Machine-learning estimates, not calculations

{"formula": "ferroelectric orthorhombic HfO2", "case": "Na substituting for Hf and the K interstitial side by side", "xc": "surrogate HSE06", "binding energy (positive if they attract) (Na_Hf(0) + K_i(+1) → Na_Hf–K_i(+1)) [eV]": 0.71}
{"formula": "β-Ga2O3", "case": "Ga_i-Ga_i complex", "xc": "surrogate HSE06", "binding energy (positive if they attract) (Ga_i(+1) + Ga_i(+3) → Ga_i–Ga_i(+4)) [eV]": -0.61}